# Approximate values from a learned model for possibly hypothetical materials

Formula; Space group; Method; Effective hole mass [mₑ]
K2AuPb; Cmcm; ML-r²SCAN; 0.9